- SrTe0.85S0.15: ML-estimated electron affinity EA ~ 2.30 eV